| Formula | Space group | Functional | Imaginary dielectric function ε2 (interband only) at 3 eV |
|---|---|---|---|
| monoclinic Pd2Pt2Ir | No. 12 | ML-r2SCAN | 12.5 |